Approximate values from a learned model for materials that may not exist:

Calculations on MgScRhO4 (space group Imma) with ML-r2SCAN (remark: without LO-TO splitting) yield a highest optical phonon frequency at Γ of 636 1/cm.

Calculations on Rb5KI6 (space group Pbam) with ML-r2SCAN+rVV10 (remark: without LO-TO splitting) yield a highest optical phonon frequency at Γ of 122 1/cm.

Calculations on TlPbInCl6 (space group P312) with ML-r2SCAN+rVV10 (remark: without LO-TO splitting) yield a highest optical phonon frequency at Γ of 270 1/cm.

With ML-r2SCAN+rVV10, we obtain for ordered Ba2.4Sr1.6As2Se (space group I-42d) (remark: without LO-TO splitting) a highest optical phonon frequency at Γ of 177 1/cm.

Calculations on GdMoO4 (space group P-1) with ML-r2SCAN+rVV10 (remark: without LO-TO splitting) yield a highest optical phonon frequency at Γ of 830 1/cm.

Calculations on CsAgSb2Cl12F (space group P-1) with ML-r2SCAN+rVV10 (remark: without LO-TO splitting) yield a highest optical phonon frequency at Γ of 431 1/cm.

With ML-r2SCAN+rVV10, we obtain for Y4OsI4 (space group C2/c) (remark: without LO-TO splitting) a highest optical phonon frequency at Γ of 212 1/cm.

With ML-r2SCAN, we obtain for Cs2SrV2O7 (space group I4/mmm) (remark: without LO-TO splitting) a highest optical phonon frequency at Γ of 818 1/cm.